Predictions of a model fitted to DFT for materials that may not exist (not simulated directly):

formula & space group & functional & remark & predicted band gap [eV] \\
\hline
Y$_4$P$_2$SeS$_2$ & C2/m, monoclinic & ML-HSE & - & 0.9 \\
Sc3In(AsO4)4 & P-4m2 & ML-HSE & - & 5.0 \\
Hf3Zr3SiSb2O17 & P-1 & ML-GW (G0W0 from r2SCAN) & - & 5.1 \\
Cu$_2$SiS$_3$ & P2$_1$/c, monoclinic & ML-DD-r2SCANH with spin-orbit coupling & - & 2.7 \\
BF3 & Pnma & ML-HSE & - & 10.6 \\
Au$_2$TaRb$_4$I$_{11}$Cl$_3$ & P$\bar{1}$, triclinic & ML-HSE & - & 0.8 \\
Ho$_4$Hf$_2$Mg$_2$Te$_2$W & P$\bar{3}$m1, trigonal & ML-HSE & 4f levels left out & 0.0 \\
HfPb$_3$Na$_2$S$_6$ & C2/m, monoclinic & ML-HSE & - & 2.1 \\
AsN & Pnnm & ML-HSE06 with spin-orbit coupling & - & 1.9 \\
La$_5$Ge$_3$S & P6$_3$/mcm, hexagonal & ML-HSE & - & 0.0 \\
C$_2$H$_7$N & P4/mmm, tetragonal & ML-HSE & - & 5.8 \\
Ba16AgCu15O24 & Cm & ML-HSE & - & 3.1 \\